Calculated results with some random noise added

Formula & Symmetry & System & Functional & Remark & Result \\
\hline
alpha-Al$_2$O$_3$ & R$\bar{3}$c, No. 167 & Y-on-Al substitution adjacent to a C-on-Al substitution & approximate HSE06 & C_Al–Y_Al(-3) can rearrange into a lower defect; C_Al–Y_Al(-3) is lower with its parts further apart; C_Al–Y_Al(-3) has rearranged away from the named sites & (−1/−3) thermodynamic transition level above the valence band edge 6.31 eV \\
4H-SiC & P6$_3$mc, No. 186 & F in an interstitial position adjacent to a Sc-on-Si substitution & approximate HSE06 & - & pair binding energy for Sc$_{Si}$ (q = 0) + F$_{i}$ (q = +1) → (Sc$_{Si}$-F$_{i}$) (q = +1) (positive means attraction) 1.62 eV \\
cubic diamond (C) & - & substitutional O impurity adjacent to a substitutional O impurity & approximate HSE06 & - & (−1/−2) thermodynamic transition level above the valence band edge 4.3 eV \\
SiO$_2$ & P3$_2$21, No. 154 & C–vacancy pair moving on the O sublattice, α-quartz, charge state 0, unpaired electrons: 2 & approximate r²SCAN & The r2SCAN search in the smaller supercell gave a path whose top lies 0.2 eV above this path's highest saddle in that same cell & 3D migration energy barrier E$_m$ 4.26 eV \\
monoclinic ZrO$_2$ & P2$_1$/c, No. 14 & N-on-O substitution & approximate HSE06 & - & (+4/+2) thermodynamic transition level below the conduction band edge 3.52 eV \\
β-Ga2O3 & C2/m & Ca on Ga's site next to Cl on O's site & approximate HSE06 & - & pair binding energy for E$_F$ at the CBM (positive means attraction) 0.41 eV \\
Si & - & O in an interstitial position adjacent to a substitutional Pt impurity & approximate HSE06 & - & (+1/0) thermodynamic transition level above the valence band edge -0.12 eV \\
HfZrO4 & Pc & Ti on Hf's site next to interstitial H, an ordered alloy & approximate HSE06 & - & pair binding energy for Ti$_{Hf}$ (q = 0) + H$_{i}$ (q = +1) → (Ti$_{Hf}$-H$_{i}$) (q = +1) (positive means attraction) 0.45 eV \\